Estimated by a model fitted to DFT

* Im-3m Li(110) on P63/m Nb3S4(10-10): ML-r2SCAN+rVV10 interfacial work of separation 2.1 J m-2
* tetragonal TaMoN(001) deposited on orthorhombic MgB4(100): ML-r2SCAN+rVV10 (remark: this method failed a lab check: work of separation) interfacial work of separation 1.2 J m-2
* orthorhombic ZrPtGe(001) deposited on hexagonal NbAu2(11-20): ML-r2SCAN+rVV10 interfacial work of separation 3.4 J m-2
* fcc Ag(100) deposited on rhombohedral Ba3As2O8(0001): ML-r2SCAN+rVV10 (remark: this method failed a lab check: work of separation) interfacial work of separation 0.4 J m-2
* PbFCl-type LaSF(001) deposited on cubic PbS(110): ML-r2SCAN+rVV10 interfacial work of separation 0.6 J m-2
* α-MoGe2(001) deposited on hexagonal Ho(0001): ML-r2SCAN+rVV10 interfacial work of separation 3.7 J m-2
* body-centered tetragonal In(001) deposited on C15 ScNi2(111): ML-r2SCAN+rVV10 interfacial work of separation 2.6 J m-2
* Fdd2 Y3Ge5(011) on C2/m Al2O3(100): ML-r2SCAN+rVV10 (remark: this method failed a lab check: work of separation) interfacial work of separation 0.7 J m-2
* orthorhombic MoP2(010) deposited on chalcopyrite AgGaTe2(101): ML-r2SCAN+rVV10 (remark: this method failed a lab check: work of separation) interfacial work of separation 0.6 J m-2
* rhombohedral As(0001) deposited on cubic RhSi(110): ML-r2SCAN+rVV10 interfacial work of separation 0.9 J m-2
* Be(0001) coating on NbN(001): ML-r2SCAN+rVV10 (remark: this method has passed no lab check, and failed one on pairs that react) interfacial work of separation 2.1 J m-2
* post-perovskite CaPtO3(110) deposited on orthorhombic NdGaO3(100): ML-r2SCAN+rVV10 interfacial work of separation 3.1 J m-2
* C49 ZrSi2(021) deposited on orthorhombic SiS2(110): ML-r2SCAN+rVV10 (remark: this method failed a lab check: work of separation) interfacial work of separation 0.3 J m-2
* hexagonal WC(10-11) deposited on orthorhombic TiSi(110): ML-r2SCAN+rVV10 interfacial work of separation 4 J m-2
* rhombohedral BaGeF6(01-12) deposited on orthorhombic Ca2Si(001): ML-r2SCAN+rVV10 interfacial work of separation 1.5 J m-2
* I4/mmm Gd2BiO2(101) on P6/mmm ZrB2(10-11): ML-r2SCAN+rVV10 interfacial work of separation 1.6 J m-2
* cubic Ir(111) deposited on cubic Tl2PtCl6(111): ML-r2SCAN+rVV10 (remark: this method failed a lab check: work of separation) interfacial work of separation 1 J m-2
* Ruddlesden-Popper Ca3Ti2O7(100) deposited on pyrochlore Ca2Ta2O7(100): ML-r2SCAN+rVV10 interfacial work of separation 1.4 J m-2
* hexagonal Zr(10-11) deposited on hexagonal Ru2B3(10-10): ML-r2SCAN+rVV10 interfacial work of separation 5.1 J m-2
* bcc V(110) deposited on orthorhombic Zn2SnO4(010) [spinel (110)]: ML-r2SCAN+rVV10 (remark: this method failed a lab check: work of separation) interfacial work of separation 4.8 J m-2
* MAX-phase Zr2InN(0001) deposited on trigonal Pd3P2S8(0001): ML-r2SCAN+rVV10 (remark: this method failed a lab check: work of separation) interfacial work of separation 3.3 J m-2
* TiN(001) coating on NbN(110): ML-r2SCAN+rVV10 (remark: this method has passed no lab check, and failed one on pairs that react) interfacial work of separation 2.6 J m-2
* orthorhombic YGe3(001) deposited on hexagonal CaAgP(10-10): ML-r2SCAN+rVV10 (remark: this method failed a lab check: work of separation) interfacial work of separation 1.8 J m-2
* I4/mcm Nb5Si3(110) on Pna21 LiB3O5(100): ML-r2SCAN+rVV10 (remark: this method failed a lab check: work of separation) interfacial work of separation 1.2 J m-2